Machine-learning estimates, not calculations

estimated r²SCAN+rVV10 gives P-3m1 Er2O2Se(0001) on F-43m BP(100) a work of separation of 1.91 J/m².

estimated r²SCAN+rVV10 predicts that Re(0001) on Ga2O3(11−20) (corundum structure) (remark: this method failed a lab check: a work of adhesion's change between two substrates) has a work of separation of 2.04 J/m².

estimated r²SCAN+rVV10 gives a cubic YH2(110)/L12 VRh3(110) junction a work of separation of 3.63 J/m².

estimated r²SCAN+rVV10 gives a C49 ZrSi2(001)/mullite-type Bi2Al4O9(010) junction (remark: this method failed a lab check: work of separation) a work of separation of 1.14 J/m².

estimated r²SCAN+rVV10 predicts that an orthorhombic YGe(010)/cubic ScAl3(100) junction has a work of separation of 2.98 J/m².

estimated r²SCAN+rVV10 gives an α-Pt2Si(101)/tetragonal PbTiO3(100) junction (remark: this method failed a lab check: work of separation) a work of separation of 1.07 J/m².

estimated r²SCAN+rVV10 predicts that a tetragonal FePt(001)/hexagonal BeO(0001)B junction (remark: this method failed a lab check: work of separation) has a work of separation of 1.62 J/m².

estimated r²SCAN+rVV10 gives a cubic BaMoO3(111)/hexagonal WC(11-20) junction a work of separation of 3.97 J/m².